Predictions of a model fitted to DFT for possibly hypothetical materials (not calculations).

Calculations on Hg0.375Cd0.625Se0.5625Te0.4375/CdSe0.375Te0.625 on CdTe(001) with ML-HSE06 + spin-orbit coupling (remark: this method failed a lab check) yield a CBO (second layer − the first layer) of 0.54 eV.
Calculations on the junction between InGaSb (In content 31.25%) and In0.75Ga0.25As0.625Sb0.375 on InAs0.5Sb0.5(001) with ML-HSE06 + spin-orbit coupling (remark: this method failed a lab check) yield a CBO (second layer − the first layer) of -0.51 eV.
With ML-HSE06 + spin-orbit coupling, we obtain for the junction between Al0.625Ga0.375As0.6875P0.3125 and GaAs on InP(001) (remark: this method failed a lab check) a CBO (second layer − the first layer) of -0.32 eV.
With ML-HSE06 + spin-orbit coupling, we obtain for the junction between GaAsSb (Sb content 31.25%) and InP on InP(110) (remark: this method failed a lab check) a CBO (second layer − the first layer) of 0.07 eV.
Calculations on the junction between In0.1875Ga0.8125As0.6875Sb0.3125 and MgSeTe (Te content 18.75%) on InP(001) with ML-HSE06 + spin-orbit coupling (remark: this method failed a lab check) yield a CBO (second layer − the first layer) of 0.77 eV.
With ML-HSE06 + spin-orbit coupling, we obtain for the junction between GaAs and Al0.25Ga0.75As0.625Sb0.375 on In0.125Al0.875As(001) (remark: this method failed a lab check) a CBO (second layer − the first layer) of 0.34 eV.
Calculations on the junction between AlGaP (Al content 25%) and InP on InP(001) with ML-HSE06 + spin-orbit coupling (remark: this method failed a lab check) yield a CBO (second layer − the first layer) of -0.06 eV.
With ML-HSE06 + spin-orbit coupling, we obtain for Hg0.5Cd0.5S/In0.3125Ga0.6875As0.8125P0.1875 on GaAs(001) (remark: this method failed a lab check) a CBO (second layer − the first layer) of 0.82 eV.
Calculations on the junction between InGaAs (In content 56.25%) and In0.25Al0.75As0.5625Sb0.4375 on GaAs0.375Sb0.625(001) with ML-HSE06 + spin-orbit coupling (remark: this method failed a lab check) yield a CBO (second layer − the first layer) of 1.05 eV.
With ML-HSE06 + spin-orbit coupling, we obtain for the junction between InAsSb (Sb content 6.25%) and InAlAs (In content 12.5%) on InP(001) (remark: this method failed a lab check) a CBO (second layer − the first layer) of 0.90 eV.
With ML-HSE06 + spin-orbit coupling, we obtain for In0.9375Al0.0625As/GaP on InP(001) (remark: this method failed a lab check) a CBO (second layer − the first layer) of 0.41 eV.
With ML-HSE06 + spin-orbit coupling, we obtain for the junction between InAsP (P content 25%) and Ge on In0.5625Al0.4375As(001) (remark: this method failed a lab check) a CBO (second layer − the first layer) of 0.14 eV.